Machine-learning estimates, not calculations

Compound & Space group & System & Functional & Result \\
\hline
β-Ga2O3 & C2/m & C on Ga's site next to O on Ga's site & ML-HSE06 hybrid DFT & binding energy (positive if they attract) (C_Ga(+1) + O_Ga(+1) → C_Ga–O_Ga(+2)) 1.08 eV \\
baddeleyite-type HfO2 & - & complex formed by a Hf interstitial and Si at the Hf position (Hf_i–Si_Hf) & ML-predicted HSE06 hybrid DFT & binding energy (positive if they attract) (Si_Hf(0) + Hf_i(+1) → Si_Hf–Hf_i(+1)) 2.54 eV \\
corundum (Al2O3) & - & complex formed by Zr at the Al position and Be at the Al position (Zr_Al–Be_Al) & estimated HSE06 hybrid DFT & binding energy (positive if they attract) (Be_Al(0) + Zr_Al(+1) → Be_Al–Zr_Al(+1)) 0.39 eV \\
wurtzite GaN & P63mc & Ta on Ga's site next to Zn on Ga's site & ML-HSE06 hybrid DFT & binding energy (positive if they attract) (Ta_Ga(+2) + Zn_Ga(-1) → Ta_Ga–Zn_Ga(+1)) 1.08 eV \\
alpha-SnO & P4/nmm & complex formed by Ga at the Sn position and C at the O position (Ga_Sn–C_O) & estimated HSE06 hybrid DFT & binding energy (positive if they attract) (between neutral defects) 0.62 eV \\
2H-WSe2 & P63/mmc & complex formed by the Ni interstitial and Ti at the W position (Ni_i–Ti_W) & surrogate HSE06 hybrid DFT & binding energy (positive if they attract) (Ti_W(-1) + Ni_i(+1) → Ti_W–Ni_i(0)) 0.79 eV \\
4H-SiC & - & complex formed by Zn at the Si position and F at the C position (Zn_Si–F_C) & estimated HSE06 hybrid DFT & binding energy (positive if they attract) (between neutral defects) 5.72 eV \\
HfSiO4 & I41/amd & complex formed by a Si monovacancy and Al at the Si position (V_Si–Al_Si) & surrogate HSE06 hybrid DFT & binding energy (positive if they attract) (Al_Si(0) + v_Si(0) → Al_Si–v_Si(0)) 0.74 eV \\
rutile GeO2 & P42/mnm & Al on Ge's site next to Sn on Ge's site & ML-predicted HSE06 hybrid DFT & binding energy (positive if they attract) (between neutral defects) 0.05 eV \\
cubic diamond (C) & - & complex formed by a Be substitutional and an Ag substitutional (Be_C–Ag_C) & surrogate HSE06 hybrid DFT & binding energy (positive if they attract) (Ag_C(0) + Be_C(0) → Ag_C–Be_C(0)) 6.77 eV \\
HfZrO4 & Pc & complex formed by the Na interstitial and Sc at the Hf position (Na_i–Sc_Hf), atomically ordered alloy & surrogate HSE06 hybrid DFT & binding energy (positive if they attract) (Sc_Hf(-1) + Na_i(+1) → Sc_Hf–Na_i(0)) 0.43 eV \\
β-Si3N4 & P63/m & complex formed by the O interstitial and Ta at the Si position (O_i–Ta_Si) & estimated HSE06 hybrid DFT & binding energy (positive if they attract) (Ta_Si(+1) + O_i(0) → Ta_Si–O_i(+1)) 0.76 eV \\
diamond cubic Si & Fd-3m & complex formed by the Cu interstitial and the Co interstitial (Cu_i–Co_i) & ML-predicted HSE06 hybrid DFT & binding energy (positive if they attract) (between neutral defects) 0.64 eV \\
zincite (ZnO) & - & complex formed by the C interstitial and the C interstitial (C_i–C_i) & ML-HSE06 hybrid DFT & binding energy (positive if they attract) (Fermi level at mid-gap) 1.5 eV \\
tetragonal rutile SnO2 & - & complex formed by the N interstitial and Hf at the Sn position (N_i–Hf_Sn) & ML-predicted HSE06 hybrid DFT & binding energy (positive if they attract) (Fermi level at the valence band's top) 0.48 eV \\
wurtzite AlN & P63mc & complex formed by a N monovacancy and a N monovacancy (V_N–V_N) & ML-predicted HSE06 hybrid DFT & binding energy (positive if they attract) (v_N(0) + v_N(+1) → v_N–v_N(+1)) 0.53 eV \\
ZB GaAs & - & complex formed by the Na interstitial and Te at the As position (Na_i–Te_As) & estimated HSE06 hybrid DFT & binding energy (positive if they attract) (Te_As(+1) + Na_i(+1) → Te_As–Na_i(+2)) -0.34 eV \\
2H-WS2 & - & complex formed by O at the S position and Fe at the W position (O_S–Fe_W) & surrogate HSE06 hybrid DFT & binding energy (positive if they attract) (Fe_W(0) + O_S(0) → Fe_W–O_S(0)) 0.05 eV \\
InGaZnO4 & P2/m & complex formed by the N interstitial and Mg at the In position (N_i–Mg_In), atomically ordered alloy & estimated HSE06 hybrid DFT & binding energy (positive if they attract) (Mg_In(-1) + N_i(-1) → Mg_In–N_i(-2)) -0.28 eV \\
zinc-blende ZnS & - & complex formed by the Cu interstitial and Ta at the Zn position (Cu_i–Ta_Zn) & estimated HSE06 hybrid DFT & binding energy (positive if they attract) (Ta_Zn(0) + Cu_i(+1) → Ta_Zn–Cu_i(+1)) 0.47 eV \\
2H-MoS2 & P63/mmc & complex formed by a Mo interstitial and Cu at the Mo position (Mo_i–Cu_Mo) & ML-predicted HSE06 hybrid DFT & binding energy (positive if they attract) (Cu_Mo(-2) + Mo_i(+2) → Cu_Mo–Mo_i(0)) 2.84 eV \\
rutile TiO2 & - & complex formed by In at the Ti position and Al at the Ti position (In_Ti–Al_Ti) & ML-HSE06 hybrid DFT & binding energy (positive if they attract) (Al_Ti(+1) + In_Ti(-1) → Al_Ti–In_Ti(0)) 0.54 eV \\
zinc-blende AlAs & - & complex formed by Mg at the Al position and La at the Al position (Mg_Al–La_Al) & ML-estimated HSE06 hybrid DFT & binding energy (positive if they attract) (Fermi level at the valence band's top) 0.1 eV \\
zinc-blende InP & F-43m & complex formed by Ge at the In position and C at the In position (Ge_In–C_In) & ML-predicted HSE06 hybrid DFT & binding energy (positive if they attract) (between neutral defects) 0.5 eV \\